Machine-learning estimates.

With ML-DFT-r2SCAN, we obtain for Cu₃ZrO₄ [P1̄, no. 2] a bulk modulus B of 105 GPa. With ML-HSE06+SOC, we obtain for GaAs/Hg0.375Zn0.625Se on In0.1875Ga0.8125P(001) (remark: this method failed a lab check) a valence band offset of GaAs with respect to Hg₀.₃₇₅Zn₀.₆₂₅Se of 0.4 eV.